Estimates, from a fitted model

# ML-estimated static dielectric constant
BaTaS2N: 52
Rb1.7K0.3CdSe2O6: 8
Ca2Si2NiS7: 11
ordered Ba0.5Sr1.5ZnAs2: 17
SrHf0.3Ti0.7O3: 130
InFe5O8(OH)2: 17
Sr2BaCl2O2: 11
CoEu2Ge2S7: 10
Bi0.7Y0.3VO4: 31
La2MgSnS6 (P21/c): 19
CuWSe4 (P2/c): 15
Rb4BaO3: 13
SnSeReO6: 12
Tb3InZn4O10: 13
KYbTe2O8: 11
SrGdO3: 21
Ba2PrAl5O11: 12
KMgSbO4 (Cmcm): 8
SnZnSr3O6: 14
EuTaSnO6: 21
K3TeClO4 (P4/nmm): 6.5
In2Mo3O12: 6.5
Eu2BaC2O8: 11
ScLa2BO6: 21
Fe3ErBa4O10: 19
Li2CS3: 6.5
Sb0.04As1.96S3: 11
Ca4HoB3S10: 11
Zn0.84Ca0.16O: 9
EuHfS3: 26
ZnBa2SeO6: 15
Mo4InS8 (F-43m): 12